NH₄ZnF₃ (space group P2₁/c, no. 14)
functional: ML-HSE06
electronic permittivity: 2.22